Machine-learning estimates, not calculations

Compound	Symmetry	System	Theory	Remark	Result
bulk hexagonal BN	-	complex of F at a N site and Ge in place of one B atom	estimated HSE06	shallow levels aren't counted	(+3/+1) level measured from the valence band maximum 0.11 eV
wurtzite ZnO	P63mc	Re substituting for Zn directly beside Cl substituting for O	ML-HSE06	-	charge-conserving binding energy for Cl_O(+1) + Re_Zn(+3) → Cl_O–Re_Zn(+4) -1.92 eV
HfO2	Pca21	Te on O moving with a neighbouring V_O carrying total charge 0, polar orthorhombic	ML-predicted HSE06	-	migration barrier 3.14 eV
wurtzite GaN	-	1NN complex of the Be_i defect with the Be_i defect	ML-HSE06	-	neutral-state association energy -0.05 eV
BAs	-	Y_B bound to a nearest-neighbour B vacancy in the +3 charge state, zinc-blende	ML-predicted r2SCAN	-	migration energy 3.89 eV
bulk 2H-WS2	-	Ga on W's site next to Ta on W's site	ML-predicted HSE06	shallow levels aren't counted	-2/-3 ionization level above the VBM 1.04 eV
SiC	-	+2 state of the Ta_Si-V_Si pair, 4H	surrogate r2SCAN	-	migration barrier 5.52 eV
quartz-type GeO2	-	one Zr atom in place of a host Ge atom in the first coordination shell of a single Be atom replacing Ge	ML-estimated HSE06	shallow levels aren't counted	position of the 0/-1 level above the VBM 2.6 eV